According to ML-r2SCAN, the (311) surface of MgCr2S4 (space group Fd-3m) has an ionization energy of 5.34 eV.

At the ML-r2SCAN+U level, Ti2WO6 (space group #141) shows a bulk modulus K of 241 GPa.

At the ML-r2SCAN level, In2AsP(001) contacted by ZrSi2 shows a γ_int of -0.19 J/m2.

At the ML-r2SCAN level, ordered Mg0.5Cd0.5Se (space group #8) shows an electronic dielectric permittivity εel (r2SCAN meta-GGA) of 5.15.

At the ML-HSE06 + SOC level, the InAlSb (6.25% In)–In0.5Ga0.5As0.25Sb0.75 heterointerface on a (110) AlSb substrate (remark: this method failed a lab check) shows a valence band offset ΔEv (positive if lower in In0.5Ga0.5As0.25Sb0.75) of -0.34 eV.

At the ML-r2SCAN level, Co2NiPt4Cu2 (space group #164) shows an elastic shear modulus of 85 GPa.

According to ML-r2SCAN, the (101) surface of LaBO3 (space group Pnma) (from the bulk band edges) has an ionization energy of 5.87 eV.

At the ML-r2SCAN+rVV10 with HSE06 band edges level, Sr3SiO(100) (Pnma) covered by MgBr2(0001) (P-3m1) shows a valence band offset ΔEv (positive if lower in Sr3SiO) of -5.48 eV.

At the ML-r2SCAN level, Zr2TlC MAX phase shows a predicted E_gap of 0.00 eV.

According to ML-r2SCAN+rVV10, the (0001) surface of La2OAs (space group P63/mmc) has a surface energy per unit area of 0.94 J/m2.

At the ML-HSE06 level, NaCuAsO4 (space group #14) shows a predicted E_gap of 3.95 eV.

According to ML-r2SCAN, Ni2GaAlS5 (space group #156) has an electronic dielectric permittivity εel (r2SCAN meta-GGA) of 7.48.

At the ML-HSE06 level, NaAl2AgP2O8F2 (space group #15) shows an ε∞ of 2.60.

According to ML-r2SCAN, Gd3CaAlS7 (space group #173) (at 300 K) has a lattice thermal conductivity without isotope scattering of 1.64 W/(m K).

According to ML-r2SCAN+rVV10, SrMg2Te3 (space group Pnma) has an electron effective mass of 0.45 m₀.

At the ML-r2SCAN level, LaMg3N3 (space group #150) shows a bulk modulus K of 117 GPa.